A fitted model's guesses (not first-principles results):

| Crystal | Symmetry | Method | Hydrostatic bulk modulus [GPa] |
|---|---|---|---|
| CsZnBe3F9 | P-6c2 | ML-r²SCAN | 48 |
| La2Ir4GeZr3 | P-4m2 | ML-r²SCAN | 139 |
| Ba2Zr9Sc3Co3Pd | P3 | ML-r²SCAN | 60 |
| Y2MnPt4Ga3 | P-4m2 | ML-r²SCAN | 137 |
| ScCr6GaSe11 | P4/mmm | ML-r2SCAN+rVV10 | 72 |
| CdSn2F6 | Imma | ML-r2SCAN+U | 25 |
| La3PdSn3 | C2/m | ML-r²SCAN | 62 |
| Y2IrSi2 | C2/m | ML-r²SCAN | 117 |
| Sn3N2 | R-3m | ML-r²SCAN | 64 |
| Mg3CrN4 | Pmn2_1 | ML-r²SCAN | 135 |
| CsTlI4 | Pnna | ML-r2SCAN+rVV10 | 9 |
| CaAg6F12 | P1 | ML-r²SCAN | 43 |
| MgAg2GeSe3S | P6_3mc | ML-r2SCAN+rVV10 | 52 |
| CePtZn4 | Cmcm | ML-r²SCAN | 89 |
| AlPuAsO6 | P-31c | ML-r²SCAN | 189 |
| Mg5Zn5Ga4O16 | C2/m | ML-r²SCAN | 172 |